Machine-learning estimates, not calculations

Fm-3m ErSb(100) on P6/mmm AlB2(10-12); estimated r2SCAN+rVV10; work of separation 1.6 J/m²
rhombohedral ScCl₃(0001) on top of cubic PbTe(100); estimated r2SCAN+rVV10; work of separation 0.2 J/m²
F-43m CdSe(110) on I-42d CuGaS2(110); estimated r2SCAN+rVV10; work of separation 0.5 J/m²
cubic TbMg(100) on top of cubic Ag₂O(100); estimated r2SCAN+rVV10 (remark: this method failed a lab check: work of separation); work of separation 4.7 J/m²
hexagonal Tm(0001) on top of orthorhombic BeO₂H₂(101); estimated r2SCAN+rVV10 (remark: this method failed a lab check: work of separation); work of separation 1.2 J/m²
P21/c As2S3(010) on Amm2 BaTiO3(100); estimated r2SCAN+rVV10; work of separation 0.5 J/m²
tetragonal CuAu(110) on top of hexagonal ThNi₂(101̄1); estimated r2SCAN+rVV10; work of separation 3.1 J/m²
hexagonal ThNi₂(101̄0) on top of cubic LaCd(110); estimated r2SCAN+rVV10; work of separation 2.9 J/m²
hexagonal La(0001) on top of rhombohedral RbSmSe₂(0001); estimated r2SCAN+rVV10 (remark: this method failed a lab check: work of separation); work of separation 0.3 J/m²
Ca(001) on HfSi2(101) (C49 structure); estimated r2SCAN+rVV10 (remark: this method has passed no lab check, and failed one on pairs that react); work of separation 1.9 J/m²
hexagonal Hf(0001) on top of hexagonal NdGa₂(0001); estimated r2SCAN+rVV10; work of separation 3.3 J/m²
P4/mbm V3B2(201) on Pm-3m ScF3(100); estimated r2SCAN+rVV10 (remark: this method failed a lab check: work of separation); work of separation 1.1 J/m²